Surrogate-model predictions

Calculations on Pb(001) on WB(112) (α-MoB structure) with ML-r²SCAN+rVV10 (remark: this method has passed no lab check, and failed one on pairs that react) yield a work of separation W_sep of 1.56 J/m^2.